Machine-learning estimates, not calculations

According to ML-predicted r2SCAN+rVV10, the cubic lead sulfide (110)/cubic lead selenide (110) interface has a work of separation of 1 J m-2. At the ML-predicted r2SCAN+rVV10 level, the bcc tungsten(111)/delafossite PtCoO2(0001) interface shows a work of separation of 6.49 J m-2.